{"formula": "In1 Pd2 U2", "sg": "P4/mbm, No. 127", "xc": "ML-r²SCAN", "highest spin moment in any atom-centred sphere [Bohr magnetons]": 2.38}